| Compound | Symmetry | Functional | Result |
|---|---|---|---|
| PbSe2 (lead diselenide) | Pm, #6 | ML-r2SCAN+rVV10 | gap slope with pressure -84 meV/GPa |
| Sc6MnSi2 | P-62m, #189 | ML-r2SCAN meta-GGA | mean interband ε2 from 800 to 2500 nm 30.4 |